compound & space group & case & method & remark & result \\
\hline
Ca$_{2}$ZrCr$_{4}$Sb$_{3}$ & Pmm2 & - & ML-r2SCAN & - & lightness (L*) 70 \\
Li$_{5}$LaBr$_{8}$ & Pc & - & ML-r2SCAN & - & electronic band gap at the r2SCAN level without SOC 4.3 eV \\
In2S3 & R-3c & Cr on In's site & ML-r2SCAN with HSE06 band edges & further charges may be stable & (−1/0) CTL below the CBM 0.0 eV \\
Ti9Cu12SnIr15Pt20 & C2 & - & ML-r2SCAN & - & hydrostatic bulk modulus 251 GPa \\